Estimates, from a fitted model

Columns: ML-estimated band gap [eV]; ML-estimated modulus of compression [GPa]; ML-estimated θ_D [K]; ML-estimated formation energy [eV per atom]; ML-estimated volume per atom [Å³]
Mn2GeO6, 1.6, 206, 680, -1.86, 9.4
MnTl₁.₈₈Na₀.₁₂GeTe₄, 0.8, 21.7, 135, -0.33, 31
RhSCl, 1.3, 40.6, 248, -0.72, 19.0
hexagonal GeNaSb (#189), 0.57, 30.6, 225, -0.25, 28
Rb2SiAs2, 1.6, 19.9, 167, -0.54, 32
Yb₀.₈₅Tm₀.₁₅VO₄, 3.7, 143, 425, -3.15, 12.9
KZn₂BI₂O₃, 5.4, 26.2, 193, -1.83, 24
Ba5Ga4Se9.9Te0.1, 2.2, 37.7, 192, -1.61, 29
CaMnH9, 2.8, 35.7, 527, -0.15, 8.3
Rb₁.₅₄Ti₇.₅₁Cu₀.₄₉O₁₆, 2.5, 136, 518, -3.12, 12.5
LiI₀.₉₄Br₀.₀₆, 5.9, 20.3, 199, -1.43, 27
Cs2Ba3S4, 3.7, 27.8, 184, -2.01, 36
Os4Cr2O11, 0.50, 241, 477, -1.39, 10.5
AlH₆Br₃O₃, 6.0, 14.6, 220, -1.28, 15.4
tetragonal AgGa₀.₅Al₀.₅Se₂ (#122), 2.2, 55, 205, -0.62, 24
Mg₉C₆N₈, 3.9, 77, 486, -0.52, 12.7